# Values estimated by a neural network for known or invented materials (not first-principles results)

We ran ML-r2SCAN+rVV10 on amorphous Sb22Ge12Te43Se23 (remark: a learned potential made the glass) and found that its material density is 5.37 g/cm^3.
When the junction between InxGa1−xP (x = 0.375) and In0.25Al0.75As0.75Sb0.25, pseudomorphic on In0.625Al0.375As(001) is calculated with ML-HSE06+SOC (remark: this method failed a lab check), the valence band discontinuity ΔE_v (positive if higher in the first layer) is -0.06 eV.
We ran ML-r²SCAN on Ni alloyed with Te (T = 750 K) and found that its Gibbs free energy of grain boundary segregation is -0.92 eV.
We ran ML-HSE on KGe2OsTc2O9 (I4/mmm) and found that its predicted band-gap energy is 1.29 eV.
When Co29Ni6Ge12H22 (R-3m) is calculated with ML-r²SCAN, the predicted band-gap energy is 0.00 eV.
When β-beryllium monoxide is calculated with ML-r²SCAN, the high-frequency dielectric constant ε_∞ is 2.87.
When the (0001) surface of BaZn2Ga (R-3m) is calculated with ML-r2SCAN+rVV10, the work function Φ is 1.89 eV.
We ran ML-HSE on the (010) surface of silver monoiodide (Cmcm) (from the bulk band edges) and found that its ionization potential is 6.07 eV.
We ran ML-RPBE on the (311) surface of CaPt2 (Fd-3m) and found that its adsorption energy of atomic hydrogen at the GGA-RPBE level is -0.70 eV.
We ran ML-r²SCAN on NiPtGa3 (C2/c) and found that its plasma frequency is 4.78 eV.
We ran ML-HSE on MgAt2 (P63mc) and found that its predicted band-gap energy is 3.01 eV.
When Sc5V2AuC2N2 (P4mm) is calculated with ML-r²SCAN, the G is 103 GPa.